Machine-learning estimates, not calculations

1. film of tetragonal CuInSe2(101) on cubic ErNiSb(110): ML-r2SCAN+rVV10 work of separation 1.42 J/m²
2. Cmcm Pd3Te2(110) on P21/c HfO2(10-1): ML-r2SCAN+rVV10 (remark: this method failed a lab check: work of separation) work of separation 0.74 J/m²
3. film of orthorhombic PbBr2(001) on tetragonal SrHCl(001): ML-r2SCAN+rVV10 work of separation 0.29 J/m²
4. film of hexagonal Hf(0001) on tetragonal NbRu(110): ML-r2SCAN+rVV10 work of separation 4.68 J/m²
5. film of hexagonal YGa2(10-11) on orthorhombic WP2(111): ML-r2SCAN+rVV10 work of separation 2.34 J/m²
6. film of cubic FeNi3(111) on CrSi2-type NbGe2(0001): ML-r2SCAN+rVV10 work of separation 3.86 J/m²
7. film of face-centered cubic Ni(100) on orthorhombic Mo2C(111): ML-r2SCAN+rVV10 work of separation 4.31 J/m²
8. film of tetragonal MoO2(101) on rhombohedral NaScO2(0001): ML-r2SCAN+rVV10 (remark: this method failed a lab check: work of separation) work of separation 0.69 J/m²
9. film of 413 MAX phase AlTi4N3(0001) on orthorhombic BaPd(111): ML-r2SCAN+rVV10 work of separation 2.6 J/m²
10. CuZn(110) on Y2Si2O7(111): ML-r2SCAN+rVV10 (remark: this method failed a lab check: a work of adhesion's change between two substrates) work of separation 0.76 J/m²
11. Sr(001) on Ta2O5(110): ML-r2SCAN+rVV10 (remark: this method failed a lab check: a work of adhesion's change between two substrates) work of separation 1.84 J/m²
12. film of cubic Ir(111) on orthorhombic Nb5B6(010): ML-r2SCAN+rVV10 work of separation 5.67 J/m²
13. film of hexagonal WSe2(0001) on trigonal AgScSe2(10-10): ML-r2SCAN+rVV10 work of separation 0.26 J/m²
14. film of rhombohedral Ga2O3(0001) on hexagonal SrCuAs(0001): ML-r2SCAN+rVV10 work of separation 1.65 J/m²
15. P6/mmm YB2(10-11) on P6/mmm ScB2(10-11): ML-r2SCAN+rVV10 work of separation 2.45 J/m²
16. film of tetragonal CoSn2(100) on 4H SiC(0001)B: ML-r2SCAN+rVV10 (remark: this method failed a lab check: work of separation) work of separation 2.45 J/m²
17. film of cubic KCl(100) on sillenite-type Bi12GeO20(100): ML-r2SCAN+rVV10 work of separation 0.39 J/m²
18. P63/mmc Cd(10-10) on F-43m NbRuSb(110): ML-r2SCAN+rVV10 (remark: this method failed a lab check: work of separation) work of separation 1.91 J/m²
19. film of hexagonal AlB2(10-12) on TiO2(100) [P42/mnm]: ML-r2SCAN+rVV10 (remark: this method failed a lab check: work of separation) work of separation 1.27 J/m²
20. Fm-3m Co2FeAl(100) on P4/mmm FePt(101): ML-r2SCAN+rVV10 work of separation 4.1 J/m²
21. Pm-3m Ti3AlC(100) on C2/m Ni3Sn4(100): ML-r2SCAN+rVV10 work of separation 3.11 J/m²
22. P63/mmc C(0001) on Fd-3m Pd13Te3(111): ML-r2SCAN+rVV10 work of separation 0.78 J/m²
23. film of hexagonal Cd(0001) on tetragonal Hf3Si2(111): ML-r2SCAN+rVV10 work of separation 2.14 J/m²
24. P63/mmc Pm(0001) on Fm-3m Al(111): ML-r2SCAN+rVV10 work of separation 2.45 J/m²